These calculated values have been blurred a little, so none is exact

{"compound": "baddeleyite-type HfO2", "system": "Ba_Hf-Nb_Hf pair", "method": "approximate HSE06", "remark": "the host may rearrange around Ba_Hf(0)", "neutral binding energy [eV]": 3.04}